ML-r2SCAN gives ZnIr4Ga8 [C2/m] (remark: probably metallic, and in good metals electrons carry most of the heat) a κL,min of 0.80 W m⁻¹ K⁻¹. ML-r2SCAN+rVV10 gives ordered LaSb0.75As0.125P0.125 [P2_1/m] (remark: probably metallic, and in good metals electrons carry most of the heat) a κL,min of 0.48 W m⁻¹ K⁻¹. ML-r2SCAN predicts that Hf6Al2S [Fm-3m] (remark: probably metallic, and in good metals electrons carry most of the heat) has a κL,min of 0.66 W m⁻¹ K⁻¹. ML-r2SCAN+U+rVV10 predicts that InCl3 [C2/m] has a κL,min of 0.39 W m⁻¹ K⁻¹. ML-r2SCAN predicts that YSc3Si12Ir4 [I4mm] (remark: probably metallic, and in good metals electrons carry most of the heat) has a κL,min of 1.0 W m⁻¹ K⁻¹. ML-r2SCAN+rVV10 gives BiSbSe2S [R3m] a κL,min of 0.42 W m⁻¹ K⁻¹. ML-r2SCAN+U gives CsGe2V3O9 [P6_3/mmc] a κL,min of 1.1 W m⁻¹ K⁻¹. ML-r2SCAN gives MnPd2Cd [Imm2] (remark: probably metallic, and in good metals electrons carry most of the heat) a κL,min of 0.78 W m⁻¹ K⁻¹. ML-r2SCAN predicts that Ta6MgIn [P4/mmm] (remark: probably metallic, and in good metals electrons carry most of the heat) has a κL,min of 0.67 W m⁻¹ K⁻¹. ML-r2SCAN gives ordered Zn0.5Mg0.5Se [Pmc2_1] a κL,min of 0.59 W m⁻¹ K⁻¹. ML-r2SCAN gives Mg4Sc2NbNi [Cmcm] (remark: probably metallic, and in good metals electrons carry most of the heat) a κL,min of 0.9 W m⁻¹ K⁻¹. ML-r2SCAN gives Y3Mg3ZnGe2 [P-62m] (remark: probably metallic, and in good metals electrons carry most of the heat) a κL,min of 0.9 W m⁻¹ K⁻¹. ML-r2SCAN gives Ru2AgPtIn [P2_1/m] (remark: probably metallic, and in good metals electrons carry most of the heat) a κL,min of 0.78 W m⁻¹ K⁻¹. ML-r2SCAN+U predicts that Lu2Nb12V8O29 [Pm] has a κL,min of 1.6 W m⁻¹ K⁻¹. ML-r2SCAN predicts that Nb2TiMo8 [P1] (remark: probably metallic, and in good metals electrons carry most of the heat) has a κL,min of 1.1 W m⁻¹ K⁻¹. ML-r2SCAN gives PdPt4 [P4/mmm] (remark: probably metallic, and in good metals electrons carry most of the heat) a κL,min of 0.69 W m⁻¹ K⁻¹. ML-r2SCAN+rVV10 gives C13H11ClN2O2 [P-1] a κL,min of 0.9 W m⁻¹ K⁻¹. ML-r2SCAN predicts that La3Pd12Sn [P4/mmm] (remark: probably metallic, and in good metals electrons carry most of the heat) has a κL,min of 0.68 W m⁻¹ K⁻¹. ML-r2SCAN gives Zr2Ge [I4/mmm] (remark: probably metallic, and in good metals electrons carry most of the heat) a κL,min of 0.8 W m⁻¹ K⁻¹. ML-r2SCAN+U predicts that BaCa2MoO5 [I4/mcm] has a κL,min of 1.3 W m⁻¹ K⁻¹. ML-r2SCAN predicts that Ca2Cu2Ga [Immm] (remark: probably metallic, and in good metals electrons carry most of the heat) has a κL,min of 0.71 W m⁻¹ K⁻¹. ML-r2SCAN gives Ca7HfN6 [Ibam] a κL,min of 1.1 W m⁻¹ K⁻¹. ML-r2SCAN gives Sc5P4Se [Immm] (remark: probably metallic, and in good metals electrons carry most of the heat) a κL,min of 1.2 W m⁻¹ K⁻¹. ML-r2SCAN predicts that W3Pt2Ga8 [P-3] (remark: probably metallic, and in good metals electrons carry most of the heat) has a κL,min of 0.79 W m⁻¹ K⁻¹.